A fitted model's guesses for real and hypothetical materials (not calculations)

When BaBi2Te4 (R-3m) is calculated with ML-r2SCAN+rVV10, quasi-harmonic to first order, the mean linear thermal expansion at 300 K by r2SCAN is 14.1 10⁻⁶/K.